These calculated values have been blurred a little, so none is exact

- α-Al2O3, C_Al-Zn_Al pair: approximate HSE06 transition level above valence band (+1/0) 1.14 eV